A machine-learned model estimated all of the following values to approximate the stated functional; they are not calculations or measurements. Some random noise has been added.

For a system consisting of a vacancy with four Mg on neighbouring lattice sites in diamond-cubic Ge (Fd-3m) with an extra chromium atom between lattice sites attached, the ML-estimated HSE06 sequential binding energy (energy with which the preformed neutral cluster holds one further neutral interstitial) is 2.5 eV.
ML-estimated HSE06 | the SbSn3V complex in diamond-cubic germanium (Fd-3m) | total neutral-cluster binding energy | about 3.27 eV
At the ML-estimated HSE06 level, the binding energy (positive if they attract) (between neutral defects) for a substitutional C impurity at the Si site adjacent to a substitutional Ag impurity at the Si site in zinc-blende Si0.5Ge0.5 (long-range-ordered alloy) is about -0.2 eV.
Using ML-estimated HSE06, we find that the complex binding energy (positive means attraction) for neutral defects for a F-for-Ge substitution neighboring B in an interstitial position in zinc blende Si0.5Ge0.5 (F-43m, an ordered alloy) is 4.16 eV.
Q: What is the ML-estimated HSE06 binding energy (positive if they attract) (between neutral defects) for the complex formed by substitutional chlorine and substitutional gold in diamond cubic Si? A: 2.4 eV.
The predicted total binding energy (fully separated minus clustered, neutral charge states throughout) for a dopant-vacancy complex of composition SiC3V in Ge (germanium), using ML-estimated HSE06, is about 0.6 eV.
Turning to a substitutional S dopant paired with an interstitial Au atom in diamond-cubic germanium (Fd3̄m), the ML-estimated HSE06 Eb for neutral pair from neutral constituents (positive if bound) amounts to 1.8 eV.
When a vacant site bordered by two N and two Mg in substitutional positions in diamond-cubic Ge (Fd-3m) is treated with ML-estimated HSE06, the total binding energy (energy released on assembling the neutral cluster from isolated neutral defects) is 4.38 eV.
Next is Cr on Si's site next to interstitial H in diamond cubic Si (Fd-3m), where ML-estimated HSE06 puts the binding energy Eb (neutral pair from neutral constituents, positive means attraction) at 2.5 eV.
